crystal, theory, remark, estimated optical band gap Eg from the Tauc plot [eV]
amorphous Al66B34 oxide, ML-r2SCAN with HSE06's shift, a learned potential made the glass; this method failed a lab check, 6.3
amorphous Se₆₆Ga₂₃Ge₁₁, ML-r2SCAN with HSE06's shift, a learned potential made the glass; this method failed a lab check, 1.6
"amorphous TiO₂-ZrO₂-B₂O₃ (39.4 mol% ZrO₂ and 6.4 mol% B₂O₃, balance TiO₂)", ML-r2SCAN with HSE06's shift, a learned potential made the glass; this method failed a lab check, 4.2
"amorphous La₂O₃-ZrO₂-Nb₂O₅-MgO (28.6 mol% La₂O₃, 13.6 mol% MgO and 7.5 mol% Nb₂O₅, balance ZrO₂)", ML-r2SCAN with HSE06's shift, a learned potential made the glass; this method failed a lab check, 4.8
amorphous Ge₆₄Te₃₆, ML-r2SCAN with HSE06's shift, a learned potential made the glass; this method failed a lab check, 0.3
amorphous Si84Zr16 oxynitride with 42% N, ML-r2SCAN with HSE06's shift, a learned potential made the glass; this method failed a lab check, 3.9
"amorphous HfO₂-TiO₂-TeO₂ (32 mol% TiO₂ and 27 mol% TeO₂, balance HfO₂)", ML-r2SCAN with HSE06's shift, a learned potential made the glass; this method failed a lab check, 3.9
amorphous Si₀.₇₂Zr₀.₂₃B₀.₀₅O₁.₅₄N₀.₂₉, ML-r2SCAN with HSE06's shift, a learned potential made the glass; this method failed a lab check, 4.7
amorphous Ta81Hf10Te9 oxide, ML-r2SCAN with HSE06's shift, a learned potential made the glass; this method failed a lab check, 4.5
amorphous Te₅₉Se₂₈Ga₁₃, ML-r2SCAN with HSE06's shift, a learned potential made the glass; this method failed a lab check, 0.7
"amorphous SiO₂-Y₂O₃-ZrO₂ (36.9 mol% ZrO₂ and 19 mol% Y₂O₃, balance SiO₂)", ML-r2SCAN with HSE06's shift, a learned potential made the glass; this method failed a lab check, 5.6
amorphous Ti54Bi39La7 oxide, ML-r2SCAN with HSE06's shift, a learned potential made the glass; this method failed a lab check, 3.7
"amorphous Ta₂O₅-HfO₂-Nb₂O₅ (30.5 mol% HfO₂ and 10.2 mol% Nb₂O₅, balance Ta₂O₅)", ML-r2SCAN with HSE06's shift, a learned potential made the glass; this method failed a lab check, 4.5
amorphous Te₅₇Ge₁₉Sn₁₈In₆, ML-r2SCAN with HSE06's shift, a learned potential made the glass; this method failed a lab check, 0.4
amorphous Se₇₀As₁₃Ni₁₀Ge₇, ML-r2SCAN with HSE06's shift, a learned potential made the glass; this method failed a lab check, 1.5
"amorphous SiO₂-HfO₂ (39 mol% HfO₂, balance SiO₂)", ML-r2SCAN with HSE06's shift, a learned potential made the glass; this method failed a lab check, 6.1
amorphous Hf82Zr12La6 oxide, ML-r2SCAN with HSE06's shift, a learned potential made the glass; this method failed a lab check, 5.4
amorphous Si75Al22Ca3 oxynitride with 58% N, ML-r2SCAN with HSE06's shift, a learned potential made the glass; this method failed a lab check, 5.0
amorphous Lu₀.₉₅B₀.₀₅O₁.₅, ML-r2SCAN with HSE06's shift, a learned potential made the glass; this method failed a lab check, 5.0
amorphous LaO₀.₇₅N₀.₅, ML-r2SCAN with HSE06's shift, a learned potential made the glass; this method failed a lab check, 2.7
amorphous Al₀.₄₂Si₀.₃₈Zn₀.₂O₀.₆₄N₀.₆₄, ML-r2SCAN with HSE06's shift, a learned potential made the glass; this method failed a lab check, 4.1
amorphous Hf₀.₇₁Si₀.₂₉O₁.₅₃N₀.₃₁, ML-r2SCAN with HSE06's shift, a learned potential made the glass; this method failed a lab check, 4.4
amorphous Sb22Se31Te47, ML-r2SCAN with HSE06's shift, a learned potential made the glass; this method failed a lab check, 0.7
"amorphous Ta₂O₅-La₂O₃-HfO₂ (36.1 mol% HfO₂ and 27.9 mol% La₂O₃, balance Ta₂O₅)", ML-r2SCAN with HSE06's shift, a learned potential made the glass; this method failed a lab check, 5.0